CoMg₄O₅ (space group #2)
functional: ML-r²SCAN+U
energy of the next same-spin conduction band above the lowest conduction band: 0.4 eV

Ge₂TeSe (space group #6), Sb substituting for Ge, optimal growth conditions for forming the defect
functional: ML-r²SCAN+rVV10 with HSE06 band edges
remark: further charges may be stable
defect formation energy of the 0 charge state for EF at the valence band edge: 0.6 eV